Machine-learning estimates, not calculations

## 4H-SiC (space group P63mc), single In atom replacing Si adjacent to Si at a site normally held by C
ML-estimated HSE06 results
remark: shallow levels aren't counted
thermodynamic charge transition level (+3/+1) from the valence band: 0.22 eV

## corundum (Al2O3), Hf at a site normally held by Al immediately neighbouring Be substituting for Al
estimated HSE06 results
remark: shallow levels aren't counted
ε(+1/0) − E_V: 0.74 eV

## monoclinic HfO2, Be on Hf's site next to Br on O's site
ML-HSE06 results
remark: shallow levels aren't counted
ε(+3/+1) referenced to the valence band edge: 0.9 eV

## α-quartz SiO2 (space group P3221), Se on O's site next to Zr on Si's site
ML-HSE06 results
remark: shallow levels aren't counted
thermodynamic charge transition level (0/-1) from the valence band: 7 eV

## baddeleyite (ZrO2), nearest-neighbor pair of a Be interstitial and substitutional Hf on the Zr sublattice
ML-HSE06 results
remark: shallow levels aren't counted
position of the 0/-2 level above the VBM: 5.09 eV